Estimates, from a fitted model

For each compound: ML-estimated average atomic volume [Å³/atom]; ML-estimated Young's modulus E [GPa]; ML-estimated linear thermal expansion coefficient [10⁻⁶/K]
FeBiS2Cl = 21.7 56 14.2
NbI4F = 34.3 21.2 28.1
Ag6VCl8 = 22.3 22.4 24.1
Cs2LiGdI6 = 43.1 17.2 35.1
TiAg3Bi3Br16 = 31.5 18.6 26.6
InNaTe = 30.9 27.4 30.4
Ca0.5Hg0.5CO3 (space group R-3c, #167) = 12.05 77 14.8
AgSeO3F = 14.21 23.8 24.3